# Neural-network predictions (not calculations)

With ML-r²SCAN, we obtain for monoclinic CdAg2SiTeS3 (space group Cm) an E_form of -0.45 eV atom⁻¹.